Within ML-r2SCAN, NiDy2Ge6 (Cmmm, No. 65) is found to have a Drude plasma frequency of 4.47 eV.
Within ML-r2SCAN, Pt3Al2YSr (C2/m, No. 12) is found to have a Drude plasma frequency of 3.84 eV.
Within ML-r2SCAN, BaYAg10 (Pmmm) is found to have a Drude plasma frequency of 4.87 eV.
Within ML-r2SCAN, Au4PdIr3La8 (R-3m, No. 166) is found to have a Drude plasma frequency of 3.38 eV.